Surrogate-model predictions

[ML-predicted HSE06] diamond-cubic C, vacancy-assisted diffusion of substitutional Zr on C sites, +1 charge state: migration barrier = 9.22 eV
[estimated HSE06] GaN, Br_N-C_N complex: pairing energy (Br_N^2+ + C_N^0 → (Br_N–C_N)^2+, positive means attraction) = 0.3 eV
[ML-predicted HSE06] m-HfO2, P_O-Y_Hf complex (remark: shallow levels aren't counted): (+/2+) level relative to the valence band maximum = 2.63 eV
[surrogate HSE06] monoclinic ZrO2, K_Zr-La_Zr complex (remark: shallow levels aren't counted): (0/+) level relative to the valence band maximum = 0.7 eV
[surrogate HSE06] Ge, vacancy-assisted diffusion of substitutional Mo on Ge sites, +3 charge state: migration barrier = 1.53 eV
[ML-estimated HSE06] 4H-SiC [P63mc], Cl on C's site next to interstitial N (remark: shallow levels aren't counted): (0/+) level's depth below the conduction band minimum = 0.68 eV
[surrogate HSE06] bixbyite In2O3, I_O-Ti_In complex: pairing energy (neutral pair from neutral constituents, positive means attraction) = -0.16 eV
[ML-predicted r2SCAN] ordered ferroelectric Hf0.5Zr0.5O2, Fe diffusing interstitially, neutral: migration barrier = 1.54 eV